Machine-learning estimates, not calculations

surrogate r²SCAN+rVV10 predicts that rhombohedral NaHoS2 (10-14)/tetragonal Rb2CaH4 (001) has a work of separation W_sep of 0.3 J/m².
surrogate r²SCAN+rVV10 gives P63/mmc Tl(10-10) on I4/mcm Cr5B3(001) a work of separation W_sep of 2.28 J/m².
surrogate r²SCAN+rVV10 predicts that cubic ScAl3 (110)/body-centered tetragonal In (001) has a work of separation W_sep of 1.85 J/m².
surrogate r²SCAN+rVV10 predicts that Ni(111) on BaSO4(100) (baryte structure) (remark: this method failed a lab check: a work of adhesion's change between two substrates) has a work of separation W_sep of 0.64 J/m².
surrogate r²SCAN+rVV10 gives C2/c BiO2(100) on Fm-3m K2Te(110) a work of separation W_sep of 0.85 J/m².
surrogate r²SCAN+rVV10 gives Pb(001) on CdF2(111) (fluorite structure) (remark: this method failed a lab check: a work of adhesion's change between two substrates) a work of separation W_sep of 0.56 J/m².
surrogate r²SCAN+rVV10 predicts that rock-salt LiH (100)/tetragonal FeGa3 (001) has a work of separation W_sep of 0.67 J/m².
surrogate r²SCAN+rVV10 predicts that cubic TiW (110) [bcc (110)]/tetragonal FeNi (101) has a work of separation W_sep of 4.81 J/m².